Estimates, from a fitted model

# ML-estimated band gap [electron volts]; ML-estimated thermal conductivity [W/(m K)]; ML-estimated bulk modulus K [GPa]
Co3GaBr3 2.05 1.57 27.6
TlSmTe2 0.91 0.92 31.2
TbRhS3 (Pnma) 1.07 2.87 110
IrCrHoO6 (P-31c, no. 163) 0.57 4.18 164
YLiK2Cl6 7.01 1.04 21.5
ZnSm3Cs3Te3H8 2.21 1.04 25.3
La1.65Cu0.3O2.7 2.53 2.73 119
SnH5CI1.4Cl1.6N2 2.23 1.07 10.3
Nb3Ca2LiO10 3.77 1.60 110
Cd3(SI)2 2.61 0.77 28.3
MgSb2 1.01 3.30 34.5
RbPt2Br5 1.87 0.89 15.1
NbCsP2 1.18 3.97 30.0
Ba2P6O17 7.67 1.92 46.1
Sm1.98Er0.02O3 4.89 3.43 144
Bi1.53Sb0.47Te3 0.15 1.18 37.4